## monoclinic SrAl2ZrO6 (space group #15), (100) face
ML-r2SCAN results
ionization energy: 5.47 eV

## triclinic GaC3H7S2 (space group #2), (011) face
ML-r2SCAN results
ionization energy: 5.58 eV

## Mg2(OH)3Cl (space group Pnma), (013) surface
ML-r2SCAN results
ionization energy: 6.52 eV

## RbSmS2 (space group R-3m), (0001) surface
ML-r²SCAN+rVV10 results
remark: 4f levels left out
ionization energy: 2.02 eV

## monoclinic Li3SbSe2S2 (space group #5), (100) face
ML-r²SCAN+rVV10 results
ionization energy: 6.03 eV

## YCu7In6O14 (space group R-3), (12-32) surface
ML-r2SCAN results
ionization energy: 4.85 eV

## monoclinic InGeSiSb (space group #9), (021) face
ML-r2SCAN results
ionization energy: 4.76 eV

## Ca3Ga4O9 (space group P-1), (1-20) surface
ML-r2SCAN results
ionization energy: 5.93 eV

## orthorhombic ordered Cs0.5KLi0.5AsSi (space group #19), (111) face
ML-r2SCAN results
ionization energy: 2.29 eV

## Y2TaReB8 (space group Pmc21), (010) surface
ML-r2SCAN results
ionization energy: 3.93 eV

## tetragonal SnPoS2 (space group #81), (101) face
ML-r2SCAN results
ionization energy: 5.30 eV

## orthorhombic WO3 (space group #62), (100) face
ML-r²SCAN+rVV10 results
ionization energy: 8.61 eV

## monoclinic C6H9N3O5S (space group #9), (001) face
ML-r²SCAN+U results
ionization energy: 6.36 eV

## monoclinic Mg2B2O5 (space group #14), (021) face
ML-r2SCAN results
ionization energy: 6.61 eV

## monoclinic Ag2S5 (space group #5), (11-1) face
ML-r²SCAN+rVV10 results
ionization energy: 5.17 eV

## monoclinic Ba10CuB5N12 (space group #8), (111) face
ML-r2SCAN results
ionization energy: 1.94 eV

## rhombohedral Mn3TeO6 (space group #148), (0001) face
ML-r2SCAN results
ionization energy: 4.33 eV

## tetragonal BeZnP4 (space group #78), (100) face
ML-r2SCAN results
ionization energy: 5.09 eV

## rhombohedral MgY4O8 (space group #166), (11-20) face
ML-r²SCAN+U results
ionization energy: 4.56 eV

## triclinic MoP4O12 (space group #2), (112) face
ML-r²SCAN+U results
ionization energy: 7.74 eV

## hexagonal ordered CaHg1.5Cd0.5O3 (space group #193), (10-11) face
ML-r2SCAN results
ionization energy: 5.19 eV

## tetragonal CuF2 (space group #136), (110) face
ML-r2SCAN results
ionization energy: 7.32 eV

## monoclinic Hg5CdS6 (space group #8), (010) face
ML-r2SCAN results
ionization energy: 5.86 eV

## MgIn2GeN4 (space group Pc), (010) surface
ML-r²SCAN+rVV10 results
ionization energy: 5.06 eV

## orthorhombic SrCdGeO4 (space group #62), (001) face
ML-r2SCAN results
ionization energy: 5.85 eV

## monoclinic Rb3CeBi2S6 (space group #12), (10-1) face
ML-r²SCAN+rVV10 results
ionization energy: 2.82 eV

## tetragonal BiAlTeCl4 (space group #82), (121) face
ML-r2SCAN results
ionization energy: 6.66 eV

## tetragonal Ca3BeGa8O16 (space group #115), (110) face
ML-r2SCAN results
ionization energy: 5.93 eV

## orthorhombic FrGdCdSe3 (space group #63), (010) face
ML-r²SCAN+rVV10 results
ionization energy: 3.38 eV

## Tb2Mg9AlN9 (space group Cc), (10-1) surface
ML-r²SCAN+rVV10 results
remark: 4f levels left out
ionization energy: 3.41 eV

## trigonal Ni(IO3)2 (space group #143), (0001) face
ML-r2SCAN results
ionization energy: 5.91 eV

## hexagonal CsZnBi (space group #187), (20-21) face
ML-RPBE results
ionization energy: 3.10 eV